Learned estimates of DFT results for real and hypothetical materials (not calculations)

Within ML-r2SCAN+rVV10 with HSE06 band edges, the Pt₃Sn(111)/ML Sb₂Te₃ contact (remark: this method failed a lab check) is found to have a ΦBn of 0.0 eV.
Within ML-r2SCAN+rVV10 with HSE06 band edges, the 1T-TaS₂/ML MoSi₂N₄ contact (remark: this method failed a lab check) is found to have a ΦBn of 1.6 eV.
the TiN(100)/ML HfSe₂ contact was studied in ML-r2SCAN+rVV10 with HSE06 band edges (remark: this method failed a lab check), where its ΦBn equals 0.1 eV.
the Cu(111)/ML WSSe (S side down) contact was studied in ML-r2SCAN+rVV10 with HSE06 band edges (remark: this method failed a lab check), where its ΦBn equals 0.4 eV.
the V(110)/ML GaSe contact was studied in ML-r2SCAN+rVV10 with HSE06 band edges (remark: this method failed a lab check), where its ΦBn equals 1.5 eV.
Within ML-r2SCAN+rVV10 with HSE06 band edges, monolayer PdS2 on As(0001) (remark: this method failed a lab check) is found to have a ΦBn of 0.5 eV.
Within ML-r2SCAN+rVV10 with HSE06 band edges, the Ni(111)/ML SnO contact (remark: this method failed a lab check) is found to have a ΦBn of 1.7 eV.
the In(101)/ML Bi₂Te₃ contact was studied in ML-r2SCAN+rVV10 with HSE06 band edges (remark: this method failed a lab check), where its ΦBn equals -0.8 eV.
the ZrSiS/ML ZrS₂ contact was studied in ML-r2SCAN+rVV10 with HSE06 band edges (remark: this method failed a lab check), where its ΦBn equals 0.3 eV.
Within ML-r2SCAN+rVV10 with HSE06 band edges, monolayer GeS on Pb(111) (remark: this method failed a lab check) is found to have a ΦBn of 0.8 eV.
the Td-WTe₂/ML BiOI contact was studied in ML-r2SCAN+rVV10 with HSE06 band edges (remark: this method failed a lab check), where its ΦBn equals -0.1 eV.
the RhTe₂/ML PdS₂ contact was studied in ML-r2SCAN+rVV10 with HSE06 band edges (remark: this method failed a lab check), where its ΦBn equals 1.0 eV.
Within ML-r2SCAN+rVV10 with HSE06 band edges, the As(011̄2)/ML WS₂ contact (remark: this method failed a lab check) is found to have a ΦBn of 0.7 eV.
Within ML-r2SCAN+rVV10 with HSE06 band edges, the Pb(100)/ML WSi₂N₄ contact (remark: this method failed a lab check) is found to have a ΦBn of 0.8 eV.
the Cu(111)/ML InSe contact was studied in ML-r2SCAN+rVV10 with HSE06 band edges (remark: this method failed a lab check), where its ΦBn equals 0.2 eV.
Within ML-r2SCAN+rVV10 with HSE06 band edges, monolayer α-In2Se3 (tetrahedral In down) on Y(0001) (remark: this method failed a lab check) is found to have a ΦBn of 0.4 eV.
monolayer Sb2Te3 on NiTe2 was studied in ML-r2SCAN+rVV10 with HSE06 band edges (remark: this method failed a lab check), where its ΦBn equals 0.0 eV.
Within ML-r2SCAN+rVV10 with HSE06 band edges, the Al(100)/ML SnSe contact (remark: this method failed a lab check) is found to have a ΦBn of 0.7 eV.
monolayer SnO on Au(110) was studied in ML-r2SCAN+rVV10 with HSE06 band edges (remark: this method failed a lab check), where its ΦBn equals 1.6 eV.
the Ta₂Se/ML InSe contact was studied in ML-r2SCAN+rVV10 with HSE06 band edges (remark: this method failed a lab check), where its ΦBn equals 0.1 eV.
Within ML-r2SCAN+rVV10 with HSE06 band edges, the IrTe₂/ML ZrS₃ contact (remark: this method failed a lab check) is found to have a ΦBn of 0.4 eV.
the Ni(111)/ML phosphorene contact was studied in ML-r2SCAN+rVV10 with HSE06 band edges (remark: this method failed a lab check), where its ΦBn equals 0.6 eV.
the ZrC(100)/ML SnS contact was studied in ML-r2SCAN+rVV10 with HSE06 band edges (remark: this method failed a lab check), where its ΦBn equals 1.2 eV.
the Sb(011̄2)/ML Sb₂Te₃ contact was studied in ML-r2SCAN+rVV10 with HSE06 band edges (remark: this method failed a lab check), where its ΦBn equals -0.2 eV.